Estimates, from a fitted model

# ML-estimated thermal conductivity κ [W/(m K)]; ML-estimated elastic modulus [GPa]
Zr5CuSb3 (space group P63/mcm) 10.3, 175
Mn2RuTiO6 3.33, 165
BaTiTe3 0.53, 42.8
Ca0.8Sr0.2H4SeO6 1.22, 45.3
EuZn2Bi2 2.30, 48.6
Tb1.1B0.9Si2O7 2.81, 180
Mg2Ge0.1Si0.9 4.71, 107
Cd0.05Zn0.95S 9.4, 85
Ba0.94Fe0.06CO3 (space group R-3c) 2.11, 59
InSnTe3 0.56, 33.8
Re0.02Pd0.98 58, 138
SrBe2Sb2 6.7, 77
Tb1.5Pr0.5SO2 5.3, 161
CsNa2I3 0.67, 16.9
K9DyAs3P 0.80, 22.7
AgSbZn 18.9, 53
Y3ScZn15SbPd 20.6, 135
VAg7S6 0.328, 35.5
Zn0.11Hg0.89S 0.76, 42.7
Ti3Fe3Sb4 3.94, 152
AuCu3Se13 1.04, 42.0
Li3ClO 4.43, 100
Al3GaP4 27.2, 126
Pt2InGd2 16.6, 110
Ba4YB3O10 (space group Cm) 1.64, 87
MgSnP2 7.8, 74
NdAlS2O 2.16, 132
Ag3VS4 0.82, 26.8
Sr0.76SePb0.24 1.38, 69
Ta4SnTe4 1.52, 60
PSe3Y 1.90, 46.5
Gd2.97Pb0.03Fe5O12 4.43, 182